Surrogate-model predictions

ML-predicted r2SCAN+rVV10 run on YIr2(110) (Fd-3m) on top of NdMg2(111) (Fd-3m) finished: separation work = 3.51 J m⁻²
ML-predicted r2SCAN+rVV10 run on Cu(111)/W2C(111) (remark: this method has passed no lab check, and failed one on pairs that react) finished: ideal work of separation (W_sep) = 3.15 J m⁻²
ML-predicted r2SCAN+rVV10 run on MnPd(001) (P4/mmm) on top of RbPrSe2(10-14) (R-3m) (remark: this method failed a lab check: work of separation) finished: separation work = 1.19 J m⁻²
ML-predicted r2SCAN+rVV10 run on Ru2Si(100) (Pnma) on top of Ca(110) (Fm-3m) finished: separation work = 3.02 J m⁻²
ML-predicted r2SCAN+rVV10 run on ScSb(100) (Fm-3m) on top of HoTe(100) (Fm-3m) finished: separation work = 1.39 J m⁻²
ML-predicted r2SCAN+rVV10 run on NbN(10-10) (P-6m2) on top of HfN(100) (Fm-3m) finished: separation work = 2.7 J m⁻²
ML-predicted r2SCAN+rVV10 run on ZnTe(100) (F-43m) on top of BaSnO3(110) (Pm-3m) finished: separation work = 0.92 J m⁻²
ML-predicted r2SCAN+rVV10 run on TiW(100) (Fd-3m) [bcc (100)] on top of ZnTe(100) (F-43m) (remark: this method failed a lab check: work of separation) finished: separation work = 2.17 J m⁻²